Estimated by a model fitted to DFT

Al2O3 (space group C2/m), -1 state of substitutional P on the O sublattice diffusing with a O vacancy, θ-phase / surrogate HSE06 / diffusion barrier 4.5 eV
Y3Al5O12 (space group Ia-3d), vacancy-assisted S on O sites (with V_O), q = 0, garnet / estimated HSE06 / hopping barrier for long-range diffusion 3.78 eV
BAs (space group F-43m), +2 state of interstitial Cr atoms, zinc-blende / ML-predicted r2SCAN / migration energy 2.03 eV
tetragonal ZrO2, S on the O site paired with a O vacancy with charge -2 / ML-estimated r2SCAN / energy barrier for diffusion (excluding formation) 3.04 eV
4H-SiC, Co_C-V_C pair [+1] / ML-estimated HSE06 / migration barrier 4.87 eV
GeO2 (space group P42/mnm), Ca substituting Ge and migrating via a Ge vacancy with charge -6, rutile / estimated r2SCAN / migration barrier 2.51 eV
TiO2, +2 state of interstitial Au, rutile / surrogate r2SCAN / migration barrier 0.7 eV
HfO2 (space group P21/c), migration of interstitial sulfur, monoclinic, charge 0 / ML-predicted r2SCAN / kinetic barrier to long-range diffusion 1.75 eV
WSe2, Ti atom at an interstitial site with charge +2, bulk 2H / ML-predicted HSE06 / migration barrier 1.51 eV
SnO (space group P4/nmm), S migration by the vacancy mechanism, tetragonal, on O's site, paired with a vacancy of O, charge +2 / ML-estimated r2SCAN / kinetic barrier to long-range diffusion 1.45 eV
TiC (space group Fm-3m), Be hopping via vacancies, rock-salt, on Ti's site, paired with a vacancy of Ti / ML-estimated r2SCAN / diffusion barrier 4.75 eV
ZnS (space group F-43m), vacancy-mediated Ge diffusion, zinc-blende, on Zn's site, paired with a vacancy of Zn, charge 0 / ML-r2SCAN / hopping barrier for long-range diffusion 1.8 eV
YOF (space group R-3m), titanium migration by the interstitial mechanism, rhombohedral, charge +4 / estimated HSE06 / diffusion barrier 2.16 eV
rutile SnO2, Mo(Sn) diffusing via V(Sn), q = -2 / ML-HSE06 / migration barrier 3.86 eV
zinc-blende ZnSe, Fe(i)^+1 / ML-predicted HSE06 / migration energy 0.38 eV
zinc-blende AlAs, vacancy-assisted Br on As sites (with V_As) in charge state -1 / estimated HSE06 / energy barrier for diffusion (excluding formation) 2.83 eV